Estimated by a model fitted to DFT

cobalt(110) (Fm-3m) covered by cadmium(0001) (P63/mmc)
functional: ML-r2SCAN+rVV10
work of interfacial separation: 2.38 J/m²

tetracalcium trialuminate (100) (I-43m) covered by Bi2OS2(001) (P4/nmm)
functional: ML-r2SCAN+rVV10
work of interfacial separation: 0.6 J/m²

zirconium trialuminide (001) (I4/mmm) covered by NdGa2(10-11) (P6/mmm)
functional: ML-r2SCAN+rVV10
work of interfacial separation: 2.26 J/m²

mercury polonide (110) (Fm-3m) covered by niobium arsenide (001) (I41md)
functional: ML-r2SCAN+rVV10
work of interfacial separation: 2.62 J/m²

zinc(0001)/strontium oxide (110) (rock salt structure) interface
functional: ML-r2SCAN+rVV10
remark: this method failed a lab check: a work of adhesion's change between two substrates
work of separation (WoS): 1.23 J/m²

I41/amd Sn(110) on I4/mmm Tb2O2Te(101)
functional: ML-r2SCAN+rVV10
remark: this method failed a lab check: work of separation
work of interfacial separation: 0.8 J/m²

P-3m1 HfTe2(0001) on P-3m1 CaMg2N2(0001)
functional: ML-r2SCAN+rVV10
remark: this method failed a lab check: work of separation
work of interfacial separation: 0.57 J/m²

yttrium dodecaboride (100) (Fm-3m) covered by NdPt2(110) (Fd-3m)
functional: ML-r2SCAN+rVV10
work of interfacial separation: 3.36 J/m²